Estimated by a model fitted to DFT

crystalline InGaZnO4, with Ga and Zn ordered in rows, complex of Ti substituting for Zn and one Ti atom in place of a host Zn atom at nearest-neighbour separation
functional: ML-predicted HSE06
binding energy (positive if they attract) (Ti_Zn(+2) + Ti_Zn(+2) → Ti_Zn–Ti_Zn(+4)): -0.99 eV

orthorhombic Si2N2O, In on the Si sublattice immediately neighbouring Ta substituting for Si
functional: ML-HSE06
remark: shallow levels aren't counted
-1/-2 level relative to the VBM: 5.33 eV

theta-Al2O3 in C2/m, single P atom replacing Al adjacent to the O monovacancy
functional: surrogate HSE06
binding energy (positive if they attract) (P_Al(-1) + v_O(0) → P_Al–v_O(-1)): 1.75 eV

4H-SiC, interstitial Cd atoms [+2]
functional: ML-predicted r2SCAN
hopping barrier for long-range diffusion: 1.31 eV